Output of a DFT surrogate for real and hypothetical materials:

Compound & Space group & Method & Lowest-energy plasmon [eV] \\
\hline
TbRh3Pd & Pm-3m & ML-r2SCAN meta-GGA & 9.3 \\
Ca₅Pd₂Au & I4/mcm & ML-r2SCAN meta-GGA & 8.6 \\